ML estimates for materials that may not exist (not simulated directly):

Li$_{6}$V$_{4}$FeCoAgO$_{16}$ (Pca2$_{1}$, no. 29) by ML-r2SCAN+U shifted to the HSE06 gap → theoretical maximum power conversion efficiency of a 0.5 μm thick solar cell from direct absorption 6 %
RuBa2F8 (C2/m) by ML-r2SCAN shifted to the HSE06 gap → theoretical maximum power conversion efficiency of a 0.5 μm thick solar cell from direct absorption 1 %
BaLa$_{2}$Te$_{4}$ (I$\bar{4}$2d, no. 122) by ML-r2SCAN shifted to the HSE06 gap with spin–orbit coupling → theoretical maximum power conversion efficiency of a 0.5 μm thick solar cell from direct absorption 23 %
BaBi$_{2}$(O$_{2}$)(PO$_{4}$)$_{2}$ (Fdd2, no. 43) by ML-r2SCAN shifted to the HSE06 gap with spin–orbit coupling → theoretical maximum power conversion efficiency of a 0.5 μm thick solar cell from direct absorption 8 %
Ba$_{6}$Sr$_{2}$YBO$_{13}$ (P3$_{1}$21, no. 152) by ML-r2SCAN shifted to the HSE06 gap → theoretical maximum power conversion efficiency of a 0.5 μm thick solar cell from direct absorption 0 %
CoTi4(VO4)6 (R-3) by ML-r2SCAN+U shifted to the HSE06 gap → theoretical maximum power conversion efficiency of a 0.5 μm thick solar cell from direct absorption 1 %
Zn$_{5}$Pt$_{5}$Se$_{5}$S$_{6}$O$_{4}$ (P$\bar{1}$, no. 2) by ML-r2SCAN shifted to the HSE06 gap → theoretical maximum power conversion efficiency of a 0.5 μm thick solar cell from direct absorption 23 %
C$_{12}$Tl$_{11}$N$_{2}$O$_{8}$P (P2$_{1}$/m, no. 11) by ML-r2SCAN+rVV10 shifted to the HSE06 gap → theoretical maximum power conversion efficiency of a 0.5 μm thick solar cell from direct absorption 9 %
Na$_{2}$CeSb$_{2}$O$_{6}$ (C2/m, no. 12) by ML-r2SCAN+rVV10 shifted to the HSE06 gap → theoretical maximum power conversion efficiency of a 0.5 μm thick solar cell from direct absorption 16 %
Li$_{2}$MoCl$_{6}$ (Ia$\bar{3}$d, no. 230) by ML-r2SCAN+U shifted to the HSE06 gap → theoretical maximum power conversion efficiency of a 0.5 μm thick solar cell from direct absorption 18 %
SrCaCl4 (P4/mmm) by ML-r2SCAN+rVV10 shifted to the HSE06 gap → theoretical maximum power conversion efficiency of a 0.5 μm thick solar cell from direct absorption 0 %
C$_{12}$H$_{12}$CdI$_{2}$Sb$_{2}$ (C2/c, no. 15) by ML-r2SCAN+rVV10 shifted to the HSE06 gap → theoretical maximum power conversion efficiency of a 0.5 μm thick solar cell from direct absorption 4 %
Cs$_{2}$SeBr$_{4}$ (I4/mmm, no. 139) by ML-r2SCAN+rVV10 shifted to the HSE06 gap → theoretical maximum power conversion efficiency of a 0.5 μm thick solar cell from direct absorption 1 %
Sr$_{2}$PtI$_{2}$ (P4/nmm, no. 129) by ML-r2SCAN+rVV10 shifted to the HSE06 gap → theoretical maximum power conversion efficiency of a 0.5 μm thick solar cell from direct absorption 25 %
CsKMoS$_{4}$ (P$\bar{4}$m2, no. 115) by ML-r2SCAN+rVV10 shifted to the HSE06 gap → theoretical maximum power conversion efficiency of a 0.5 μm thick solar cell from direct absorption 14 %
InAl$_{2}$CON (R$\bar{3}$m, no. 166) by ML-r2SCAN shifted to the HSE06 gap → theoretical maximum power conversion efficiency of a 0.5 μm thick solar cell from direct absorption 11 %
BaTiS3 (Cc) by ML-r2SCAN+rVV10 shifted to the HSE06 gap → theoretical maximum power conversion efficiency of a 0.5 μm thick solar cell from direct absorption 26 %
C$_{10}$H$_{10}$N$_{4}$O$_{2}$ (C2/c, no. 15) by ML-r2SCAN+rVV10 shifted to the HSE06 gap → theoretical maximum power conversion efficiency of a 0.5 μm thick solar cell from direct absorption 0 %
Ag$_{2}$SiTe$_{2}$S (Cmc2$_{1}$, no. 36) by ML-r2SCAN+rVV10 shifted to the HSE06 gap → theoretical maximum power conversion efficiency of a 0.5 μm thick solar cell from direct absorption 23 %
Li$_{4}$SrAl$_{2}$N$_{4}$ (P2$_{1}$/c, no. 14) by ML-r2SCAN shifted to the HSE06 gap → theoretical maximum power conversion efficiency of a 0.5 μm thick solar cell from direct absorption 0 %
LiScMo$_{2}$O$_{8}$ (C2/c, no. 15) by ML-r2SCAN shifted to the HSE06 gap → theoretical maximum power conversion efficiency of a 0.5 μm thick solar cell from direct absorption 0 %
Na$_{3}$YBi$_{2}$Te$_{6}$ (P$\bar{1}$, no. 2) by ML-r2SCAN shifted to the HSE06 gap → theoretical maximum power conversion efficiency of a 0.5 μm thick solar cell from direct absorption 18 %
Cs$_{2}$CaMnBr$_{6}$ (P$\bar{3}$m1, no. 164) by ML-r2SCAN+U+rVV10 shifted to the HSE06 gap → theoretical maximum power conversion efficiency of a 0.5 μm thick solar cell from direct absorption 0 %
Na$_{7}$Li$_{10}$Br$_{19}$ (I4/mmm, no. 139) by ML-r2SCAN+rVV10 shifted to the HSE06 gap → theoretical maximum power conversion efficiency of a 0.5 μm thick solar cell from direct absorption 0 %